{"formula": "P-6m2 LiPd (10-11)/Fm-3m CaO (100) contact, coincidence cell 2", "xc": "ML-r2SCAN+rVV10 with HSE06 band edges", "remark": "this method failed a lab check", "electron barrier height [eV]": 2.06}